# Machine-learning estimates for known or invented materials

compound, theory, remark, Schottky barrier to the conduction band [eV]
single-layer BiOI/NiAl (110), ML-r2SCAN+rVV10 with HSE06 band edges, this method failed a lab check, -0.17
monolayer SnSe on ZrSiSe, ML-r2SCAN+rVV10 with HSE06 band edges, this method failed a lab check, 1.40
single-layer SnSe/AuAl2 (111), ML-r2SCAN+rVV10 with HSE06 band edges, this method failed a lab check, 0.67
monolayer arsenene on Mo(111), ML-r2SCAN+rVV10 with HSE06 band edges, this method failed a lab check, 1.10
single-layer arsenene/Ag (111), ML-r2SCAN+rVV10 with HSE06 band edges, this method failed a lab check, 0.52
single-layer HfSe2/TiN (100), ML-r2SCAN+rVV10 with HSE06 band edges, this method failed a lab check, 0.14
monolayer PdSe2 on Nb2CS2, ML-r2SCAN+rVV10 with HSE06 band edges, this method failed a lab check, 1.73
single-layer Bi2Se3/NiAl (110), ML-r2SCAN+rVV10 with HSE06 band edges, this method failed a lab check, -0.71
single-layer arsenene/Fe (100), ML-r2SCAN+rVV10 with HSE06 band edges, this method failed a lab check, 0.86
single-layer GaTe/VN (100), ML-r2SCAN+rVV10 with HSE06 band edges, this method failed a lab check, 0.41
single-layer MoSSe (S side down)/TiC (100), ML-r2SCAN+rVV10 with HSE06 band edges, this method failed a lab check, 0.35
single-layer BiOI/RuAl (110), ML-r2SCAN+rVV10 with HSE06 band edges, this method failed a lab check, -0.47
single-layer SnO/Ta (111), ML-r2SCAN+rVV10 with HSE06 band edges, this method failed a lab check, 1.83
monolayer SnS on AuIn2(111), ML-r2SCAN+rVV10 with HSE06 band edges, this method failed a lab check, 0.83
monolayer BiOBr on Ti2CCl2, ML-r2SCAN+rVV10 with HSE06 band edges, this method failed a lab check, -0.09
single-layer MoSe2/TiTe2, ML-r2SCAN+rVV10 with HSE06 band edges, this method failed a lab check, 1.15